Surrogate-model predictions

According to ML-estimated HSE06, B on Si's site next to Fe on Si's site in 4H-SiC has a binding energy (positive if they attract) (B_Si(0) + Fe_Si(+1) → B_Si–Fe_Si(+1)) of 0.56 eV.